Estimated by a model fitted to DFT

A nearest-neighbor pair of phosphorus substituting for silicon and a bismuth atom occupying a silicon site in SiGe, ordered as zinc blende (the real alloy is random) was studied in ML-predicted HSE06, where its complex binding energy for total charge 0 equals 0.38 eV. Ge on Zr's site next to Sc on Zr's site in zircon (ZrSiO4) was studied in ML-predicted HSE06 (remark: shallow levels aren't counted), where its 0/-1 level, VBM-referenced equals 0.75 eV. Ba on Zn's site next to Be on Zn's site in wurtzite ZnO was studied in ML-estimated HSE06, where its binding energy at E_F = the valence band's top equals 0.68 eV. The -2 state of Se(O) diffusing via V(O) in hexagonal La2O3 was studied in estimated r2SCAN, where its rate-limiting migration barrier equals 3.13 eV. Within surrogate HSE06, Ga at an Al site next to a Fe atom at an interstitial site in 2H-AlN is found to have a neutral complex dissociation energy of 0.11 eV. A complex of Pt on a lattice site and vanadium in an interstitial position in diamond cubic silicon was studied in ML-estimated HSE06, where its Eb for Pt_Si (q = 0) + vanadium_i (q = +1) -> (Pt_Si-vanadium_i) (q = +1) (energy released on pairing) equals 1.24 eV. The W_Al-Y_Al pair in α-Al2O3 was studied in surrogate HSE06 (remark: shallow levels aren't counted), where its location of ε(+1/0) above the valence band edge equals 5.17 eV. Within surrogate HSE06, La on Ga's site next to interstitial Be in wurtzite GaN [P63mc] is found to have an energy released by the reaction La_Ga(0) + Be_i(+2) + e⁻ → La_Ga–Be_i(+1) of 0.43 eV. Al on the Hf site paired with Li on the Hf site in monoclinic HfO2 [P21/c] was studied in estimated HSE06, where its binding energy (positive if they attract) (Al_Hf(0) + Li_Hf(+1) → Al_Hf–Li_Hf(+1)) equals 1.22 eV. Within estimated HSE06, indium in place of one tin atom beside boron on the tin site in α-SnO [P4/nmm] is found to have a binding energy (Fermi level at the valence band's top) of 0.39 eV. W on Zn's site next to interstitial Na in zinc-blende ZnSe was studied in ML-HSE06, where its binding energy (positive if they attract) (Fermi level at mid-gap) equals -0.16 eV. Within ML-predicted HSE06, one Sb atom in place of a host Be atom and one N atom in place of a host O atom on neighbouring sites in wurtzite BeO (remark: shallow levels aren't counted) is found to have a transition level above valence band (+2/0) of 4.28 eV. C migration by the vacancy mechanism in Ga2O3 [C2/m] (β-phase, on O's site, paired with a vacancy of O, charge +2) was studied in surrogate HSE06, where its activation energy for migration equals 2.18 eV. Within surrogate HSE06, a Nb_Ce substitution paired with a vacant O site in fluorite CeO2 is found to have a complex binding energy, Nb_Ce(0) + v_O(0) → Nb_Ce–v_O(0) of 0.43 eV. Within ML-predicted HSE06, the nearest-neighbour pair of the Te_O substitutional defect and Mo on the Hf sublattice in hafnon, HfSiO4 is found to have a binding energy of the neutral pair of 0.92 eV. Within estimated r2SCAN, mobile interstitial N [-1] in cuprite Cu2O is found to have a hopping barrier for long-range diffusion of 1.03 eV. Within ML-estimated HSE06, the first-neighbour pair formed by a single H interstitial and the As_B substitutional defect in BN [F-43m] (remark: shallow levels aren't counted) is found to have a transition level above valence band (+3/+1) of 1.6 eV. C in interstitial configuration carrying total charge +4 in In2O3 (bixbyite) was studied in estimated HSE06, where its rate-limiting migration barrier equals 1.81 eV. The Ga-on-In substitution immediately neighbouring Zr at a site normally held by In in zinc-blende InP [F-43m] was studied in surrogate HSE06, where its equilibrium binding energy at the conduction band's bottom equals -0.01 eV. One Al atom in place of a host Mg atom next to C at a site normally held by O in rock-salt MgO was studied in surrogate HSE06 (remark: shallow levels aren't counted), where its ε(+7/+5) above the valence band maximum equals 0.53 eV. Se on the As sublattice directly beside an interstitial H atom in cubic BAs [F-43m] was studied in ML-HSE06, where its pair binding energy at total charge +1 equals 0.3 eV. Within estimated HSE06, a single As atom replacing Ge and O on the Ge sublattice on neighbouring sites in diamond-cubic Ge [Fd-3m] (remark: shallow levels aren't counted) is found to have a transition level above valence band (+1/-1) of 0.49 eV. A Mg atom occupying a Ga site next to a P vacancy in zinc-blende GaP was studied in ML-predicted HSE06, where its energy gain upon Mg_Ga(-1) + v_P(+1) → Mg_Ga–v_P(0) equals 0.99 eV. The Ni_i defect in the first coordination shell of the Ta_Si substitutional defect in 4H-SiC was studied in estimated HSE06, where its binding energy when E_F lies at mid-gap equals 0.51 eV.